Approximate values from a learned model for known or invented materials (not simulated directly):

Task: estimate the ML-HSE06 with spin-orbit coupling where it matters, averaged at 300 K, over all directions result for Sc8TeSe6S2O3 (P2_1, #4) (carriers: holes).
Answer: ⟨mh*⟩ (HSE06) 0.58 m_e